monoclinic Li$_{5}$La$_{2}$Ge$_{2}$AuO$_{11}$ [P2$_{1}$/m]; ML-r²SCAN and HSE06; refractive index: 1.86
orthorhombic Hf$_{2}$NbSn [Cmcm]; ML-DFT (r2SCAN); absorptive part ε$_{2}$ of the complex permittivity for 633 nm light: 21.4
hexagonal Sr$_{3}$CuSiPt [P6$_{3}$mc]; ML-DFT (r2SCAN); solar absorptivity of the opaque material: 50.5 %
HgZnS2 [P-4m2], Li on Zn's site, in the growth that favours it most; ML-r²SCAN with HSE06 band edges (remark: further charges may be stable); formation energy E$_{f}$ of the defect with charge 0 for a Fermi level at the top of the valence band: 0.90 eV